Estimated by a model fitted to DFT

| Crystal | Theory | Remark | Work of separation [J/m²] |
|---|---|---|---|
| tetragonal Mo<sub>5</sub>Si<sub>3</sub>(100) on top of rhombohedral MgCN<sub>2</sub>(11-20) | ML-predicted r2SCAN+rVV10 | this method failed a lab check: work of separation | 0.89 |
| hexagonal Ru<sub>7</sub>B<sub>3</sub>(0001) on top of hexagonal Ti(10-10) | ML-predicted r2SCAN+rVV10 | - | 6.1 |
| P2/c InNbO4(010) on R-3m Ge4As2Te7(0001) | ML-predicted r2SCAN+rVV10 | - | 0.43 |
| rhombohedral RbLuSe<sub>2</sub>(10-14) on top of rhombohedral BaTiF<sub>6</sub>(11-20) | ML-predicted r2SCAN+rVV10 | - | 0.35 |
| TaN(10-10) [P-6m2] on top of tetragonal HgI<sub>2</sub>(001) | ML-predicted r2SCAN+rVV10 | this method failed a lab check: work of separation | 0.26 |
| Pnnm CaBr2(010) on C2/m HgCdO2(100) | ML-predicted r2SCAN+rVV10 | - | 0.88 |
| tetragonal TiAl(101) on top of hexagonal Co(10-10) | ML-predicted r2SCAN+rVV10 | - | 4.58 |
| chalcopyrite CaGeN<sub>2</sub>(110) on top of cubic ZnS(110) | ML-predicted r2SCAN+rVV10 | - | 0.99 |
| tetragonal BaCu<sub>2</sub>O<sub>2</sub>(100) on top of cubic Rb<sub>2</sub>Se(111) | ML-predicted r2SCAN+rVV10 | - | 0.64 |
| B2 YAg(110) on top of zinc-blende ZnTe(100) | ML-predicted r2SCAN+rVV10 | this method failed a lab check: work of separation | 1.53 |
| C15 NdMg<sub>2</sub>(111) on top of hexagonal Ho(10-11) | ML-predicted r2SCAN+rVV10 | - | 2.21 |
| cubic GaN(100) on top of cubic Cu<sub>3</sub>VS<sub>4</sub>(110) | ML-predicted r2SCAN+rVV10 | - | 1.38 |
| tetragonal TiAl(110) on top of rhombohedral NaTmS<sub>2</sub>(10-14) | ML-predicted r2SCAN+rVV10 | this method failed a lab check: work of separation | 1.47 |
| rhombohedral KPrO<sub>2</sub>(10-14) on top of cubic RuSi(100) | ML-predicted r2SCAN+rVV10 | - | 1.04 |
| cubic CsPbCl<sub>3</sub>(100) on top of cubic ZnAl<sub>2</sub>O<sub>4</sub>(100) | ML-predicted r2SCAN+rVV10 | - | 1.28 |
| orthorhombic BaZnOS(010) on top of tetragonal InGaAs<sub>2</sub>(100) [zincblende (110)] | ML-predicted r2SCAN+rVV10 | - | 0.38 |